However they are worded, all statements below give machine-learned estimates of the named method's results, not calculations or measurements. Some random noise has been added.

Applied to RuAl(110)/α-MoB-type WB(112) with a sheet density of 5.2e14 N atoms per cm² between film and substrate (remark: this method has passed no lab check, and failed one on pairs that react), surrogate r2SCAN+rVV10 gives the relaxed work of separation (cost per unit area of detaching the film, with the impurity on the more favourable face) as about 3.58 J/m2.
Evaluating the interface segregation energy (referenced to the dopant inside the semiconductor, negative if the best interface site attracts it) for the Zn_i defect at the boundary between Ge(001) and a film of amorphous SiO2 (remark: an idealized interface; a learned potential made the glass) with surrogate r2SCAN gives -2.1 eV.
For Ta(110) in contact with BaO-ended BaTiO3(001) (cubic perovskite structure) across an interface containing 1.1e15 atoms/cm² of N (remark: this method failed a lab check: a work of adhesion's change between two substrates), the relaxed film-substrate work of separation at the surrogate r2SCAN+rVV10 level of theory is about 1.2 J/m2.
The surrogate HSE06 data give the trap binding energy (last interstitial only, all species neutral, positive if trapped) for the complex formed when Zn at an interstitial site joins a monovacancy with four Be substituted in its first shell in silicon as about 2.70 eV.
As for an adsorbed Mn atom next to the Ru-on-W substitution in monolayer WS2, the defect-pair binding energy (all species neutral, positive for attraction) with surrogate HSE06 comes out at 2.8 eV.
Based on surrogate r2SCAN, the segregation energy per atom (most stable interface position minus a position inside the semiconductor) for a single N interstitial at the plane of contact between Cr3Ga and Si(001) (remark: an idealized interface) is estimated at -1.6 eV.
The binding energy (neutral pair relative to its separate neutral parts, positive if bound) obtained with surrogate HSE06 for a complex of the Be-on-Si substitution and interstitial Ag at nearest-neighbour separation in Si is about 1.7 eV.
Here the relaxed work of separation for B-ended aluminium diboride-type NbB2(0001) covered first with C at 1/3 monolayer coverage and then with Cu(111) (remark: this method has passed no lab check, and failed one on pairs that react) is given by surrogate r2SCAN+rVV10 as 2.79 J/m2.
The short answer is that the surrogate HSE06 complex binding energy (sum of the two neutral formation energies minus that of the neutral pair) for the Ru-on-Ge substitution adjacent to vanadium on a host lattice site in germanium is about 1.9 eV.
System: the first-neighbour pair formed by the B interstitial and substitutional Ge on the W site in WS2 (P63/mmc); functional: surrogate HSE06; defect binding energy (pair and separate parts all uncharged, positive means bound): 3.8 eV.
At the surrogate r2SCAN level, the segregation energy for substitutional Sb on the Si site at the interface of SiGe(110) with an overlayer of Al (remark: an idealized interface) is -1.1 eV.
For TiN(001) on CrB-type VB(111) with N at an areal density of 12.4 nm^-2 between them (remark: this method has passed no lab check, and failed one on pairs that react), the relaxed work of separation (impurity left on the energetically preferred surface) at the surrogate r2SCAN+rVV10 level of theory is 0.7 J/m2.
